Calculated results with some random noise added

Calculations on an empty O lattice site in the first coordination shell of a single Mg atom replacing Hf in monoclinic HfO2 with approximate HSE06 (remark: at or just beyond a band edge in HSE06) yield a transition level for -2/-3 relative to the VBM of 5.47 eV.
With approximate HSE06, we obtain for a complex of Zr occupying one Ga site and Sn at a site normally held by Ga at nearest-neighbour separation in β-Ga2O3 in C2/m (remark: at or just beyond a band edge in HSE06) a location of ε(+2/0) above the valence band edge of 4.07 eV.
Calculations on the Hf_Al-N_i pair in wurtzite AlN with approximate HSE06 yield a thermodynamic +1/0 level above the valence band of 2.65 eV.
With approximate HSE06, we obtain for a Ga_i interstitial beside Fe on the Ga site in wurtzite GaN in P63mc (remark: Fe_Ga–Ga_i(+2) has rearranged away from the named sites; Fe_Ga–Ga_i(+1) has rearranged away from the named sites) a ε(+2/+1) referenced to the valence band edge of 2.27 eV.